Estimated by a model fitted to DFT

According to ML-HSE06, Sn atom at an interstitial site in the +4 charge state in fluorite CaF2 has a diffusion barrier of 2.63 eV.

According to ML-HSE06, In on B's site next to S on N's site in h-BN (P63/mmc) has a stabilization energy of the pair in In_B(-1) + S_N(0) → In_B–S_N(-1) of 3.08 eV.

According to ML-HSE06, a complex of silver in place of one beryllium atom and hafnium in place of one beryllium atom in wurtzite BeO (P63mc) has a binding energy (attraction positive) for Ag_Be(-1) + Hf_Be(-2) → Ag_Be–Hf_Be(-3) of 0.15 eV.

According to ML-predicted HSE06, the Se_S-Zn_W pair in bulk 2H-WS2 (remark: shallow levels aren't counted) has a -2/-3 level relative to the VBM of 1.14 eV.

At the ML-predicted HSE06 level, the Be_Ga-Mn_Ga pair in β-Ga2O3 (remark: shallow levels aren't counted) shows an energy of the -1/-2 transition above the valence band top of 3.23 eV.

At the ML-HSE06 level, the 1NN complex of an empty Mo lattice site with Ca occupying one Mo site in 2H-MoS2 (remark: shallow levels aren't counted) shows a transition level for -2/-3 relative to the VBM of 1.36 eV.

At the surrogate HSE06 level, the 1NN complex of Cu substituting for Si with substitutional Mg on the Si site in 4H-SiC (P63mc) shows an association energy for Cu_Si(0) + Mg_Si(+1) → Cu_Si–Mg_Si(+1) of 0.23 eV.

At the estimated HSE06 level, the first-neighbour pair formed by an extra N atom between lattice sites and an extra Be atom between lattice sites in monoclinic HfO2 (remark: shallow levels aren't counted) shows a +4/+3 level below the conduction band minimum of 4.27 eV.

At the ML-estimated HSE06 level, N on O's site next to interstitial Ni in rock-salt MgO shows a binding energy of the pair in charge state +1 of 1.62 eV.

At the surrogate HSE06 level, the first-neighbour pair formed by a vacancy on the N sublattice and interstitial Na in wurtzite AlN (remark: shallow levels aren't counted) shows a -1/-2 charge-state transition energy above the VBM of 5.52 eV.

At the surrogate HSE06 level, a Ga_C substitution paired with a Si atom occupying a C site in diamond (remark: shallow levels aren't counted) shows a transition level below conduction band (0/-1) of 2.58 eV.

At the estimated HSE06 level, Ca substituting for Ti immediately neighbouring a vacant Ti site in anatase TiO2 shows a neutral complex dissociation energy of 1.21 eV.

At the surrogate HSE06 level, the F-on-O substitution with an interstitial Cl atom as its nearest neighbour in argutite (GeO2) shows a stabilization energy of the pair in F_O(+1) + Cl_i(+1) → F_O–Cl_i(+2) of -0.06 eV.

According to estimated r2SCAN, vacancy-mediated O diffusion in GaP (F-43m) (zinc-blende, on P's site, paired with a vacancy of P, charge +2) has a migration barrier of 2.55 eV.

At the ML-HSE06 level, Ag on the Hf sublattice paired with one La atom in place of a host Zr atom at nearest-neighbour distance in Hf0.5Zr0.5O2 in hafnia's polar orthorhombic form, with Hf and Zr in alternate (001) planes shows a binding energy (positive if they attract) (Fermi level at the conduction band's bottom) of -0.17 eV.

At the ML-HSE06 level, the W_Si-Mn_i complex in hafnon, HfSiO4 shows a complex binding energy with E_F at the valence band's top of -2.38 eV.

According to surrogate HSE06, a nearest-neighbor pair of an extra, interstitial O atom and a Mg_In substitution in c-In2O3 (remark: shallow levels aren't counted) has a transition level above valence band (+2/+1) of 0.23 eV.

At the ML-HSE06 level, the In_Si substitutional defect in the first coordination shell of Ag occupying one Si site in diamond cubic Si shows a pair binding energy at total charge +1 of 1.41 eV.

At the ML-predicted HSE06 level, an extra Mn atom between lattice sites as a nearest neighbour of Ca substituting for Sr in tetragonal SrTiO3 shows a binding energy (attraction positive) for Ca_Sr(0) + Mn_i(+1) → Ca_Sr–Mn_i(+1) of 0.08 eV.

At the ML-HSE06 level, the nearest-neighbour configuration of the Na_i defect and the Be-on-Si substitution in quartz (SiO2) (P3221) shows a pair binding energy for a Fermi level at the conduction band's bottom of 0.87 eV.

At the ML-DFT-HSE06 level, a C-on-La substitution paired with vanadium at an interstitial site in A-type La2O3 shows a binding energy Eb (positive means attraction) for neutral defects of 3.59 eV.

At the estimated HSE06 level, Sn on interstitial sites [0] in AlAs (F-43m) (zinc-blende) shows a migration barrier of 1.04 eV.

At the estimated HSE06 level, a complex of substitutional silver on the copper sublattice and germanium in place of one copper atom in cuprite (Cu2O) shows a binding energy when E_F lies at the conduction band's bottom of 0.07 eV.

At the ML-HSE06 level, the In_Ga-C_i complex in hexagonal GaN (remark: shallow levels aren't counted) shows a thermodynamic +1/0 level above the valence band of 1.89 eV.